These calculated values have been blurred a little, so none is exact

| Compound | Space group | System | Functional | Remark | (4+/3+) charge transition level above the VBM [eV] |
|---|---|---|---|---|---|
| HfO2 | Pca21 | Al on Hf's site next to N on O's site | approximate HSE06 hybrid DFT | Al_Hf–N_O(+4) has rearranged away from the named sites | 1.35 |